Machine-learning estimates, not calculations

crystal	method	remark	work of separation [J/m²]
P21/m TaSe3(001) on P6/mmm YB2(11-20)	ML-estimated r2SCAN+rVV10	-	1.63
Nb3Te(111)/SrSiO3(10-1) stack	ML-estimated r2SCAN+rVV10	this method failed a lab check: work of separation	1.06
CoSi2(111)/HoRh(111) stack	ML-estimated r2SCAN+rVV10	-	3.86
Al3Sc(111) coating on B-terminated aluminium diboride-type ScB2(0001)	ML-estimated r2SCAN+rVV10	this method has passed no lab check, and failed one on pairs that react	4.13
Cu(100)/NdOBr(001) stack	ML-estimated r2SCAN+rVV10	this method failed a lab check: work of separation	0.42
SrPd5(10-10)/Cr3C2(001) stack	ML-estimated r2SCAN+rVV10	-	4.01
Pt3Ge(112)/SrHfO3(001) stack	ML-estimated r2SCAN+rVV10	this method failed a lab check: work of separation	1.5
Mg(0001) coating on orthorhombic perovskite-type SrHfO3(001)	ML-estimated r2SCAN+rVV10	this method failed a lab check: a work of adhesion's change between two substrates	0.93
Pd(111) coating on Ta-terminated TaN(0001) (tungsten carbide type)	ML-estimated r2SCAN+rVV10	this method has passed no lab check, and failed one on pairs that react	5.66
Ni2In3(10-10)/AuZn(111) stack	ML-estimated r2SCAN+rVV10	-	2.4
Ba2PCl(0001)/CdBr2(0001) stack	ML-estimated r2SCAN+rVV10	-	0.17
P63/mmc K3As(10-10) on P63/mmc WSe2(0001)	ML-estimated r2SCAN+rVV10	-	0.31
CoB(001)/TaN(11-20) (P-6m2) stack	ML-estimated r2SCAN+rVV10	-	4.34
Pd4Se(001)/Fe(110) stack	ML-estimated r2SCAN+rVV10	-	3.54
SrRuO3(010)/TiGa3(001) stack	ML-estimated r2SCAN+rVV10	-	3.87
ZrTe(11-20)/Ti(10-11) stack	ML-estimated r2SCAN+rVV10	-	2.51